These calculated values have been blurred a little, so none is exact

C on O's site next to N on O's site in monoclinic HfO2 was studied in approximate HSE06 (remark: a level of C_O–N_O may be missing), where its E(+1/-3) − E_VBM equals 3.94 eV.
Within approximate HSE06, the nearest-neighbour pair of a vacant Al site and a single Mg atom replacing Al in α-Al2O3 (remark: Mg_Al–v_Al(0) can rearrange into a lower defect; Mg_Al–v_Al can rearrange into a lower defect; v_Al can rearrange into a lower defect) is found to have a E_B (neutral) of 1.08 eV.
The first-neighbour pair formed by substitutional Mg on the Si site and P substituting for C in 4H-SiC was studied in approximate HSE06, where its +2/+1 level, VBM-referenced equals 0.31 eV.